These calculated values have been blurred a little, so none is exact

{"compound": "quartz-type GeO2", "system": "nearest-neighbour configuration of the O monovacancy and the Y-on-Ge substitution", "method": "approximate HSE06", "remark": "Y_Ge can rearrange into a lower defect", "binding energy at E_F = mid-gap [eV]": 2.4}
{"compound": "zinc-blende BN", "system": "O replacing a N atom paired with the N vacancy", "method": "approximate HSE06", "remark": "O_N–v_N can rearrange into a lower defect; v_N can rearrange into a lower defect", "binding energy (positive if they attract) (O_N(+1) + v_N(+1) → O_N–v_N(+2)) [eV]": -0.7}
{"compound": "α-Al2O3", "system": "La_Al-V_Al pair", "method": "approximate HSE06", "remark": "La_Al–v_Al(+2) can rearrange into a lower defect; the host may rearrange around La_Al–v_Al(+2); La_Al–v_Al can rearrange into a lower defect; the host may rearrange around v_Al(+1); v_Al can rearrange into a lower defect", "complex binding energy for total charge +2 [eV]": 1.68}
{"compound": "wurtzite GaN", "space_group": "P63mc", "system": "N monovacancy with the Sn_Ga substitutional defect as its nearest neighbour", "method": "approximate HSE06", "binding energy (attraction positive) for Sn_Ga(+1) + v_N(-1) → Sn_Ga–v_N(0) [eV]": 1.41}